According to ML-r²SCAN, La2 Rh2 Sn1 (P4/mbm) has an interband contribution to ε_2 at 2 eV of 21.7.